Values estimated by a neural network (not calculations).

With ML-r2SCAN, we obtain for Ca4FeNi4Ag (space group R-3m, no. 166) a predicted band gap E_g of 0.0 eV. Calculations on a film of Fd-3m YRh2(100) on P63/mmc Zr2N2S(0001) with ML-r²SCAN+rVV10 (remark: this method failed a lab check) yield an ideal work of separation (W_sep) of 2.4 J/m^2. Calculations on P-421m BaSe3(001) on top of P-3m1 SrMg2N2(0001) with ML-r²SCAN+rVV10 with HSE06 band edges yield a valence band offset (film relative to the substrate) of -1.0 eV. Calculations on a dilute Ti solute in Ru (space group P63/mmc) with ML-r2SCAN yield a solution energy referenced to the solute's elemental chemical potential of -1.1 eV. Calculations on Fr3Al2H9 (space group P21/c, no. 14) with ML-r2SCAN yield a predicted band gap E_g of 3.9 eV. Calculations on Eu2Ho4Ga3Si3Pt7 (space group P-62m, no. 189) with ML-r2SCAN yield a modulus of rigidity (G) of 50 GPa. Calculations on monolayer BiOI on Cd(10-10) with ML-r²SCAN+rVV10 with HSE06 band edges (remark: this method failed a lab check) yield an n-type barrier height of -0.4 eV. With ML-r2SCAN, we obtain for the (110) facet of La4Si3O12 (space group I-43d, no. 220) an E_vac − E_VBM of 5.6 eV. With ML-r²SCAN+rVV10, we obtain for Si-B-O-N glass (cation ratio Si:B = 74:26, N/(N+O) = 0.5) (remark: a learned potential made the glass) a Young's modulus of 135 GPa. With ML-HSE06 + spin-orbit coupling, we obtain for In0.8125Al0.1875As/GaAs0.5P0.5 on InP(001) (remark: this method failed a lab check) a conduction band offset (second layer relative to the first layer) of 0.3 eV. With ML-HSE06 + spin-orbit coupling, we obtain for the interface of In0.5Al0.1875Ga0.3125As with Al0.9375Ga0.0625As0.0625Sb0.9375 grown on GaAs0.0625Sb0.9375(001) (remark: this method failed a lab check) a valence band offset (first layer relative to the second layer) of -0.2 eV. Calculations on the (001) surface of Fe5Ni3 (space group Cmmm) with ML-r2SCAN yield a work function Φ of 4.5 eV.